Values estimated by a neural network for known or invented materials (not first-principles results):

Q: What does ML-r2SCAN+rVV10 give for amorphous Ag–W–As–S (40 at.% Ag, 10 at.% W, 32 at.% As and 18 at.% S) (remark: a learned potential made the glass)?
A: The mean nearest-neighbour bond distance is 2.681 Å.

Task: estimate the ML-r2SCAN+rVV10 result for amorphous Ga41Zn38Zr21 oxide (remark: a learned potential made the glass).
Answer: mean nearest-neighbour bond distance 1.984 Å

Q: What does ML-r2SCAN+rVV10 give for amorphous Sb–Se (4 at.% Sb and 96 at.% Se) (remark: a learned potential made the glass)?
A: The mean nearest-neighbour bond distance is 2.392 Å.

Q: What does ML-r2SCAN+rVV10 give for amorphous Sb–Se–S (37 at.% Sb, 56 at.% Se and 7 at.% S) (remark: a learned potential made the glass)?
A: The mean nearest-neighbour bond distance is 2.621 Å.

Task: estimate the ML-r²SCAN result for amorphous Zr–Au–Ti (59 at.% Zr, 27 at.% Au and 14 at.% Ti) (remark: a learned potential made the glass).
Answer: mean nearest-neighbour bond distance 3.088 Å

Task: estimate the ML-r2SCAN+rVV10 result for amorphous Ti81Ta10Ca9 oxide (remark: a learned potential made the glass).
Answer: mean nearest-neighbour bond distance 1.996 Å

Q: What does ML-r2SCAN+rVV10 give for amorphous Ge–As–Te–S (31 at.% Ge, 41 at.% As, 21 at.% Te and 7 at.% S) (remark: a learned potential made the glass)?
A: The mean nearest-neighbour bond distance is 2.521 Å.

Q: What does ML-r²SCAN give for amorphous Co65B19Zr16 (remark: a learned potential made the glass)?
A: The mean nearest-neighbour bond distance is 2.524 Å.